* non-crystalline Se0.49S0.3Si0.21: ML-r2SCAN+D3 (remark: a learned potential made the glass) estimated gap without tail states 2.19 eV
* IrPS (space group P213), substitutional nitrogen on the sulfur site: ML-hybrid DFT (HSE06) (remark: further charges may be stable) transition level above valence band (0/-1) 0.54 eV